Estimates from a network trained on simulations (not simulated directly).

Calculations on Hg3NpF8 [I4/mmm] with ML-HSE06 yield a predicted least direct gap of 2.67 eV.
With ML-r2SCAN+rVV10, we obtain for Ag₂SnCl₄ [C2/m, no. 12] a predicted least direct gap of 2.58 eV.
Calculations on Na₂LiNp₃C₃O₁₅ [P6₃/mmc, no. 194] with ML-HSE06 yield a predicted least direct gap of 3.60 eV.
With ML-HSE06, we obtain for Rb₂OsBrCl₅ [I4mm, no. 107] a predicted least direct gap of 1.77 eV.
With ML-HSE06, we obtain for NaRaP [Pnma, no. 62] a predicted least direct gap of 1.56 eV.
Calculations on Li₄BrClF₂ [Imma, no. 74] with ML-HSE06 yield a predicted least direct gap of 6.89 eV.
Calculations on InGa₃O₆ [Pna2₁, no. 33] with ML-r²SCAN yield a predicted least direct gap of 2.68 eV.
With ML-HSE06, we obtain for CsUSe₂F [P2₁/m, no. 11] a predicted least direct gap of 2.45 eV.